# Machine-learning estimates for real and hypothetical materials

MgTeO4 in P2/c
functional: ML-r²SCAN+rVV10
modulus of rigidity: 84 GPa

NbGe2/AlN(10-10) Schottky junction
functional: ML-r²SCAN with HSE06 band edges
remark: this method failed a lab check
electron barrier height: 2.38 eV